Crystal; Symmetry; System; Method; Remark; Result
BaScRhS4; C2/c; -; ML-r²SCAN; -; ΔH_f -1.67 eV/atom
CaRhPdSi (1 5 1) surface; Cmcm, No. 63; -; ML-r²SCAN; -; specific surface energy 1.34 J m⁻²
W–AlN(000-1) interface; -; -; ML-r²SCAN with HSE06 band edges; this method failed a lab check; n-type Schottky barrier 2.45 eV
La3YO6; R3, No. 146; -; ML-r²SCAN; without LO-TO splitting; highest Γ-point phonon frequency 544 1/cm
amorphous Fe–Ta–P alloy (68 at.% Fe, 13 at.% Ta and 19 at.% P); -; -; ML-r²SCAN; "a learned potential made the glass; the modulus is about 15% above a fully relaxed glass's"; Young's modulus E 154 GPa
Bi2MgO6(100) with a δ-NbN(100) overlayer; -; -; ML-r²SCAN+rVV10 with HSE06 band edges; this method failed a lab check; n-type Schottky barrier -0.90 eV
Tl2AlF5; P4/mmm, No. 123; -; ML-HSE06; -; estimated VBM–CBM gap 4.94 eV
RbNbSe2; Pnma, No. 62; -; ML-HSE06; -; high-frequency dielectric constant ε_∞ 8.5
MgSc2S4(100) with a ThN(100) overlayer; -; -; ML-r²SCAN+rVV10 with HSE06 band edges; this method failed a lab check; n-type Schottky barrier 0.20 eV
SnSe monolayer/Pd(110); -; -; ML-r²SCAN+rVV10; -; work of adhesion W_adh for rigid separation 3.11 J m⁻²
C22H10Cl6; P-1; -; ML-HSE06; -; estimated VBM–CBM gap 3.38 eV
LiCa4Mg6B5N7; P-31m, No. 162; neutral B-site vacancy (V_{B}), μ_B at the B-rich limit; ML-r²SCAN; -; defect formation energy 2.43 eV
TlNiPO4; C2/c, No. 15; neutral Tl-site vacancy (V_{Tl}), μ_Tl at the Tl-rich limit; ML-r²SCAN; -; defect formation energy 2.79 eV
Ba5SmNi4Ag2Pt4; R-3m, No. 166; -; ML-r²SCAN; 4f levels left out; estimated VBM–CBM gap 0.00 eV
Ti-terminated Ti5Si3(0001) (Mn5Si3 type) covered by CuPd(110); -; -; ML-r²SCAN+rVV10; this method failed a lab check; work of interfacial separation per unit area 3.96 J m⁻²
amorphous silicon germanium tin oxide (Ge/(Si+Ge+Sn) = 0.36, Sn/(Si+Ge+Sn) = 0.05); -; -; ML-r²SCAN+rVV10; a learned potential made the glass; Young's modulus E 58 GPa
CsK2Mn(PO4)2; C2/m; Al on Mn's site; ML-HSE06; further charges may be stable; acceptor ionization energy (0/-1) 1.58 eV
SnO monolayer/Pt3Sn(111); -; -; ML-r²SCAN+rVV10 with HSE06 band edges; this method failed a lab check; n-type Schottky barrier 1.53 eV
Fe2MgAl; Immm, No. 71; -; ML-r²SCAN; -; estimated VBM–CBM gap 0.00 eV
Sr3Au; P4/mmm, No. 123; -; ML-r²SCAN+rVV10; -; shear modulus 10.9 GPa
ThO2(111) (fluorite type) covered by Y(0001); -; -; ML-r²SCAN+rVV10 with HSE06 band edges; -; n-type Schottky barrier 1.29 eV
BiOCl monolayer/NiAl(110); -; -; ML-r²SCAN+rVV10 with HSE06 band edges; this method failed a lab check; n-type Schottky barrier -0.01 eV
Mg2Mo3O8 (0 1 0) surface; P-1, No. 2; -; ML-r²SCAN+U+rVV10; -; specific surface energy 1.37 J m⁻²
NpRu6Al5; Cmmm, No. 65; -; ML-r²SCAN; -; incompressibility 205 GPa
Cs4AuSn3; Cmce; at 300 K; ML-r²SCAN; -; lattice contribution to thermal conductivity in the isotopically pure limit 0.269 W/(m·K)
a-W–Ge–Te (20 at.% W, 12 at.% Ge and 68 at.% Te); -; -; ML-r²SCAN with HSE06's shift; "a learned potential made the glass; this method failed a lab check"; estimated optical band gap E_g from the Tauc plot 0.97 eV
TiO2; C2/c, No. 15; P replacing O (P_{O}); an ML model of the study of a defect (r²SCAN+rVV10, against HSE06's band edges); further charges may be stable; energy of formation of the defect with the Fermi energy at the gap centre, in the growth limit that favours it 2.49 eV
Ba4PbRe2O12; R-3m; -; ML-r²SCAN; -; shear modulus 34.7 GPa
RbYHf2O6; P-4; -; ML-r²SCAN0; -; estimated VBM–CBM gap 6.88 eV
MgPt3 (0 0 1) surface; P4/mmm, No. 123; -; ML-r²SCAN; -; work function Φ 4.78 eV
a-Si-Al-Ta-O-N (cation ratio Si:Al:Ta = 51:34:15, N/(N+O) = 0.18); -; -; ML-r²SCAN; a learned potential made the glass; ΔE_f -2.58 eV/atom
AgCdMgBS4; I-4; (101) surface; ML-r²SCAN+rVV10; -; specific surface energy 0.66 J m⁻²